Estimates, from a fitted model

Columns: ML-estimated thermal conductivity [W/m·K]; ML-estimated melting point [K]
TiSbPt is 4.52, 1636
YB3.95Ga0.05 is 40.0, 2981
Si0.05P0.95 is 6.8, 846
Se0.98S0.02 is 1.22, 463
Co3Sb4Au3 is 13.7, 1086
Bi2Rh3.5O1.6S0.4 is 3.60, 1299
BiNbSe4.5Hf0.5 is 0.78, 1332
KSr6Al4CdN9 is 1.79, 1637
TiC0.36N0.64 is 48.3, 3144
P0.99Te0.01 is 13.8, 880
Pr0.1Zr1.9Sb is 4.56, 2159
Re0.11W0.89C is 50, 3105
Pb0.75Ba0.25S is 0.73, 1325
NaNiCl3 (space group Pm-3m) is 1.49, 838
Ni3FeEuO6 is 4.63, 1744
ZrC0.752N0.188 is 34.7, 3566
Fe3Rh is 42.4, 1643
OSb2 is 2.47, 901
Bi2Ba2Yb is 0.88, 1478
Si3PdSb4 is 6.0, 896
Na2GeAs2 (space group Ibam, no. 72) is 1.94, 894
WCsBrCl6 is 0.75, 606
Hf3Sb4Os3 is 4.04, 2125
Si0.99Ge0.01 is 64, 1599
Rh3C is 22.1, 1648
Hf6PrN9 is 3.85, 2618
YbSe2Bi2 is 0.82, 1182
HfMg4Ge3 is 8.9, 1409
Y3In5S12 is 1.60, 1356
Mn0.97Fe0.02Mg0.0015Ca0.0035CO3 is 4.54, 1304
Mg0.1Zn0.9Te is 4.86, 1403
InCl3 (space group C2/m, no. 12) is 1.72, 680